Values estimated by a neural network for materials that may not exist (not calculations)

[ML-r2SCAN] V2Cr2Al (space group R-3m): maximum sphere-projected spin moment = 2.14 μB